{"formula": "ClNa3O6Zr2", "sg": "#8", "xc": "ML-r²SCAN", "predicted band gap Eg [eV]": 3.64}
{"formula": "Ir3Na3O9PdSr", "sg": "#1", "xc": "ML-r²SCAN", "modulus of elasticity in shear [GPa]": 46.2}
{"formula": "AsHf2Po2", "sg": "#166", "xc": "ML-r2SCAN+rVV10", "formation enthalpy [eV atom⁻¹]": -0.82}
{"formula": "amorphous Mo95B5 oxide", "xc": "ML-r²SCAN", "remark": "a learned potential made the glass", "dielectric constant κ (static)": 13.2}
{"formula": "PbHfO3/AgNbO3 heterojunction, coherently strained to (001)-oriented SrTiO3", "xc": "an ML model of a dielectric-dependent hybrid + spin-orbit coupling", "remark": "this method failed a lab check", "valence band offset of the first layer with respect to the second layer [eV]": 0.06}
{"formula": "ordered Mg0.25Zn0.75Te", "sg": "#121", "case": "one zinc and one magnesium atom with their lattice sites swapped, charge: 0", "xc": "ML-r2SCAN+rVV10", "site-exchange energy for two neighboring atoms [eV]": -0.06}
{"formula": "FeK4Te3", "sg": "#62", "xc": "ML-r2SCAN+rVV10, quasi-harmonic to first order", "r²SCAN orientation-averaged coefficient of linear thermal expansion at 300 K [10⁻⁶/K]": 27.1}
{"formula": "AgRbSe4", "sg": "#19", "case": "As_Se center", "xc": "ML-r2SCAN+rVV10 with HSE06 band edges", "remark": "further charges may be stable", "(0/1−) defect level above the top of the valence band [eV]": 1.05}
{"formula": "LaGaxSc1−xO3 (x = 0.75)/NaNbO3 heterojunction, coherently strained to (001)-oriented Ca0.5Pb0.5Sn0.5Ti0.5O3", "xc": "an ML model of a dielectric-dependent hybrid + spin-orbit coupling", "remark": "this method failed a lab check", "conduction band offset of the second layer with respect to the first layer [eV]": -3.17}
{"formula": "GaNaSi", "sg": "#187", "xc": "ML-r2SCAN, quasi-harmonic to first order", "r²SCAN orientation-averaged coefficient of linear thermal expansion at 300 K [10⁻⁶/K]": 20.6}
{"formula": "B2NbO6Rb", "sg": "#31", "xc": "ML-GW (G₀W₀@r2SCAN)", "predicted band gap Eg [eV]": 5.96}
{"formula": "Fd-3m YNi2(111) on Fdd2 Sr3As4(110)", "xc": "ML-r2SCAN+rVV10 with HSE06 band edges", "remark": "this method failed a lab check", "Schottky barrier Φn [eV]": 0.28}
{"formula": "Ca4Ti4GeSi3O20", "sg": "P1", "xc": "ML-r²SCAN", "conduction-band effective mass [m_0]": 2.06}
{"formula": "P42/mnm TiO2 (110)/Imm2 SrSi6N8 (100) heterojunction", "xc": "ML-r2SCAN+rVV10 with HSE06 band edges", "valence band offset of the film with respect to the substrate [eV]": -1.02}
{"formula": "AlGeLaO6Sr (210)", "sg": "#129", "xc": "ML-r²SCAN", "surface energy σ [J/m2]": 1.48}
{"formula": "As4Ge3", "sg": "#176", "case": "Ge_As center", "xc": "ML-HSE06", "remark": "further charges may be stable", "(0/1−) defect level above the top of the valence band [eV]": 0.28}
{"formula": "Al3Ca2", "sg": "#63", "xc": "ML-r²SCAN", "Drude plasma frequency [eV]": 3.46}
{"formula": "Li2SrSn4", "sg": "I4/mmm", "case": "(001) surface", "xc": "an ML model of the study of adsorption in HSE06 (starting from r2SCAN's structures)", "Ead of O using HSE06 [eV]": -0.24}
{"formula": "S4Si3 (010)", "sg": "#55", "case": "from the bulk band edges", "xc": "ML-r²SCAN", "IP [eV]": 5.61}
{"formula": "Br2Sn2Te", "sg": "#166", "xc": "ML-r2SCAN+rVV10", "formation enthalpy [eV atom⁻¹]": -0.58}
{"formula": "U3Hf4P8", "sg": "R-3m", "xc": "ML-r²SCAN", "modulus of elasticity in shear [GPa]": 65}
{"formula": "LaTi2", "sg": "#74", "case": "one titanium and one lanthanum atom with their lattice sites swapped, charge: 0", "xc": "ML-r²SCAN", "site-exchange energy for two neighboring atoms [eV]": 1.39}
{"formula": "Ba2Ge5Mg4Si3", "sg": "#25", "xc": "ML-r²SCAN", "Drude plasma frequency [eV]": 3.68}
{"formula": "Pm-3m RuAl(100) on P212121 GeF2(011)", "xc": "ML-r2SCAN+rVV10 with HSE06 band edges", "remark": "this method failed a lab check", "Schottky barrier Φn [eV]": 2.52}